Machine-learning estimates, not calculations

surrogate r²SCAN+rVV10 gives a film of tetragonal MgH2(110) on orthorhombic RuSb2(010) an ideal work of separation of 0.66 J m⁻².
surrogate r²SCAN+rVV10 predicts that a film of cubic ScSe(100) on hexagonal MoS2(0001) (remark: this method failed a lab check: work of separation) has an ideal work of separation of 0.63 J m⁻².
surrogate r²SCAN+rVV10 predicts that a film of cubic LiTl(100) on monoclinic Pt5Se4(001) has an ideal work of separation of 2 J m⁻².
surrogate r²SCAN+rVV10 predicts that a film of cubic PtAl(100) on orthorhombic Nb2C(100) has an ideal work of separation of 3.2 J m⁻².
surrogate r²SCAN+rVV10 gives a film of cubic LaH2(111) on cubic Cr(100) an ideal work of separation of 1.43 J m⁻².
surrogate r²SCAN+rVV10 predicts that Fm-3m ThP(100) on C2/m SrBi2O4(100) (remark: this method failed a lab check: work of separation) has an ideal work of separation of 0.73 J m⁻².
surrogate r²SCAN+rVV10 gives I4/mcm Mo2B(001) on I4/mmm WSi2(110) an ideal work of separation of 4.91 J m⁻².
surrogate r²SCAN+rVV10 predicts that a film of hexagonal Pt2Ge(11-21) on orthorhombic Na2PtO2(001) (remark: this method failed a lab check: work of separation) has an ideal work of separation of 0.88 J m⁻².
surrogate r²SCAN+rVV10 gives Pm-3m TiIr3(110) on Fm-3m InTe(111) an ideal work of separation of 2.69 J m⁻².
surrogate r²SCAN+rVV10 gives a film of tetragonal WSi2(001) on tetragonal IrO2(110) an ideal work of separation of 4.37 J m⁻².
surrogate r²SCAN+rVV10 predicts that P-31m CaSb2O6(11-20) on P2/c MgWO4(010) has an ideal work of separation of 1.3 J m⁻².
surrogate r²SCAN+rVV10 predicts that a film of orthorhombic Ni3B(010) on cubic SrCl2(111) (remark: this method failed a lab check: work of separation) has an ideal work of separation of 0.97 J m⁻².
surrogate r²SCAN+rVV10 predicts that a film of orthorhombic CdP2(110) on tetragonal CuGaS2(110) has an ideal work of separation of 0.69 J m⁻².
surrogate r²SCAN+rVV10 predicts that a film of cubic VIr3(110) on TiO2(101) [I41/amd] (remark: this method failed a lab check: work of separation) has an ideal work of separation of 2.15 J m⁻².
surrogate r²SCAN+rVV10 predicts that Fd-3m TiW(110) [bcc (110)] on Fddd TiGe2(010) has an ideal work of separation of 3.37 J m⁻².
surrogate r²SCAN+rVV10 gives a film of hexagonal MoC(11-20) on hexagonal Lu(10-10) an ideal work of separation of 3.84 J m⁻².
surrogate r²SCAN+rVV10 gives a film of cubic YH2(111) on trigonal Er2O2Se(0001) (remark: this method failed a lab check: work of separation) an ideal work of separation of 2.04 J m⁻².
surrogate r²SCAN+rVV10 gives a film of cubic LiTl(100) on cubic PrMg2(100) an ideal work of separation of 1.65 J m⁻².
surrogate r²SCAN+rVV10 gives a film of monoclinic V2O5(001) on cubic Rb2SnCl6(111) an ideal work of separation of 0.21 J m⁻².
surrogate r²SCAN+rVV10 gives a film of rhombohedral Bi(01-12) on tetragonal Hf2Ge(211) an ideal work of separation of 1.82 J m⁻².
surrogate r²SCAN+rVV10 gives a film of cubic DyH2(111) on cubic Ge(111) (remark: this method failed a lab check: work of separation) an ideal work of separation of 1.71 J m⁻².
surrogate r²SCAN+rVV10 gives a film of W(100) [Im-3m] on cubic Fe4N(111) an ideal work of separation of 5.34 J m⁻².
surrogate r²SCAN+rVV10 predicts that Fm-3m NiSi2(111) on Fd-3m Si(100) (remark: this method failed a lab check: work of separation) has an ideal work of separation of 1.92 J m⁻².
surrogate r²SCAN+rVV10 gives a film of cubic LaRh2(111) on cubic Cu(100) an ideal work of separation of 2.63 J m⁻².